Predictions of a model fitted to DFT (not calculations).

| Crystal | Symmetry | Functional | ε2^inter(1.25 eV) |
|---|---|---|---|
| Hf2PdIn6 | C2/m | ML-r2SCAN meta-GGA | 38 |